{"formula": "SrSn3Se4", "sg": "Pm", "xc": "ML-r2SCAN+rVV10", "transverse sound speed [km/s]": 1.84}